ML estimates for known or invented materials (not simulated directly).

When Ca<sub>3</sub>Y<sub>4</sub>O<sub>9</sub> [R3] is calculated with ML-r²SCAN, the predicted dE_g/d ln V is -3.85 eV.
When CsBi<sub>2</sub>Te<sub>3</sub>F [P2<sub>1</sub>/m] is calculated with ML-r2SCAN+rVV10, the predicted dE_g/d ln V is 0.32 eV.
We ran ML-r²SCAN on MgCr2ThS6 [R3] and found that its predicted dE_g/d ln V is -1.44 eV.
When Ba<sub>3</sub>Mg<sub>2</sub>Si<sub>2</sub>N<sub>6</sub> [C2/c] is calculated with ML-r²SCAN, the predicted dE_g/d ln V is -2.42 eV.
When Li<sub>3</sub>GdN<sub>2</sub> [Ia-3] is calculated with ML-r²SCAN, the predicted dE_g/d ln V is -0.13 eV.
We ran ML-r²SCAN on RaNbAlO6 [P312] and found that its predicted dE_g/d ln V is 0.20 eV.
When SrPm6Zr2O14 [C2] is calculated with ML-r²SCAN (remark: 4f levels left out), the predicted dE_g/d ln V is -2.09 eV.
We ran ML-r2SCAN+rVV10 on ZnFeCrO<sub>4</sub> spinel [Imma] and found that its predicted dE_g/d ln V is 2.03 eV.
We ran ML-r²SCAN on Ba<sub>4</sub>Sb<sub>4</sub>O<sub>17</sub> [R32] and found that its predicted dE_g/d ln V is -0.44 eV.
When Ba<sub>3</sub>Se<sub>2</sub>O [C2/c] is calculated with ML-r2SCAN+rVV10, the predicted dE_g/d ln V is 1.43 eV.
We ran ML-r²SCAN on SrNb<sub>4</sub>O<sub>11</sub> [P6<sub>3</sub>22] and found that its predicted dE_g/d ln V is -3.38 eV.
We ran ML-r²SCAN on BaBiO(PO4) [P-1] and found that its predicted dE_g/d ln V is -0.67 eV.
We ran ML-r²SCAN on BiAuOS [P4/nmm] and found that its predicted dE_g/d ln V is -3.30 eV.
When Zn<sub>2</sub>ZrF<sub>8</sub> [I-42m] is calculated with ML-r²SCAN, the predicted dE_g/d ln V is -1.27 eV.
We ran ML-r²SCAN on SrCuYSeS<sub>2</sub> [Cmcm] and found that its predicted dE_g/d ln V is -0.09 eV.
When Sc<sub>2</sub>(SO<sub>3</sub>)<sub>3</sub> [P6<sub>3</sub>/m] is calculated with ML-r²SCAN, the predicted dE_g/d ln V is -0.93 eV.